Estimates for ideal, clean interfaces

I41md TaAs(101)/P42/nmc HfO2(101) by surrogate r2SCAN+rVV10 (remark: this method failed a lab check: work of separation) => interface separation energy 1.4 J/m2